Surrogate-model predictions

A complex of a P_Hf substitution and an extra, interstitial N atom in monoclinic HfO2 was studied in ML-estimated HSE06 (remark: shallow levels aren't counted), where its 0/-2 charge-state transition energy above the VBM equals 3.35 eV.

A single P atom replacing Al and one K atom in an interstitial position on neighbouring sites in alpha-Al2O3 (R-3c) was studied in estimated HSE06 (remark: shallow levels aren't counted), where its -1/-3 charge-state transition energy above the VBM equals 6.83 eV.

Within surrogate HSE06, a complex of a Ni_Si substitution and a Mn atom at an interstitial site in diamond cubic Si (remark: shallow levels aren't counted) is found to have a transition level above valence band (0/-1) of 1.02 eV.

The As_O-Cu_Zr complex in monoclinic ZrO2 was studied in ML-estimated HSE06 (remark: shallow levels aren't counted), where its location of ε(+6/+4) above the valence band edge equals 0.61 eV.